# Values estimated by a neural network for possibly hypothetical materials (not simulated directly)

With ML-HSE06 + spin-orbit coupling, we obtain for the Si1−xGex (x = 0.71875)–In0.0625Al0.0625Ga0.875As heterointerface, pseudomorphic on Si(001) (remark: this method failed a lab check) an electron barrier from the first layer into the second of 0.07 eV.

With ML-DFT-r2SCAN, we obtain for VRh3 on a ZnO(000-1) substrate an interface energy of 1.15 J/m².

With ML-DFT-r2SCAN, we obtain for Sr2(Se2O5)(SeO3) [No. 2] a hole mass of 9.9 m_e.

With ML-DFT-r2SCAN, we obtain for LiMg2S2Br4 [No. 2] (remark: without LO-TO splitting) a top optical phonon of 526 cm-1.